Surrogate-model predictions

| crystal | symmetry | case | method | remark | result |
|---|---|---|---|---|---|
| monoclinic HfO2 | - | P on Hf's site next to Sc on Hf's site | estimated HSE06 | shallow levels aren't counted | location of ε(-2/-4) above the valence band edge 5.27 eV |
| wurtzite GaN | - | nearest-neighbor pair of oxygen replacing a nitrogen atom and arsenic at a gallium site | surrogate HSE06 | - | binding energy of the pair in charge state -1 0.98 eV |
| 4H-SiC | - | C occupying one Si site as a nearest neighbour of a single Fe interstitial | ML-predicted HSE06 | - | binding energy of the complex formed via C_Si(0) + Fe_i(+2) → C_Si–Fe_i(+2) 1.75 eV |
| α-Al2O3 | - | Zr on Al's site next to interstitial Cl | surrogate HSE06 | shallow levels aren't counted | +1/0 ionization level above the VBM 3.69 eV |
| Hf0.5Zr0.5O2 in hafnia's polar orthorhombic form, with Hf and Zr in alternate (001) planes | - | Ag on Zr's site next to interstitial Cu | ML-predicted HSE06 | - | binding energy (positive if they attract) (Ag_Zr(-3) + Cu_i(+2) → Ag_Zr–Cu_i(-1)) 1.81 eV |
| monoclinic ZrO2 | P21/c | single S atom replacing O as a nearest neighbour of Be at an interstitial site | ML-estimated HSE06 | shallow levels aren't counted | +6/+4 level relative to the VBM 1.11 eV |
| diamond cubic Si | Fd-3m | complex of a Cr atom at an interstitial site and an extra, interstitial Si atom | ML-HSE06 | - | binding energy for E_F pinned at mid-gap 1.54 eV |
| β-Si3N4 | - | single Li atom replacing Si immediately neighbouring Sn substituting for Si | ML-predicted HSE06 | shallow levels aren't counted | ε(-1/-2) above the valence band maximum 2.14 eV |